Predictions of a model fitted to DFT for materials that may not exist:

| formula | theory | remark | Young's modulus [GPa] |
|---|---|---|---|
| amorphous Hf91Si9 oxynitride with 45% N | ML-r²SCAN+rVV10 | a learned potential made the glass | 163 |